Ba2ZnB6O12 [P-1], (-113) surface, from the bulk band edges by ML-DFT (r2SCAN) => IP 6.7 eV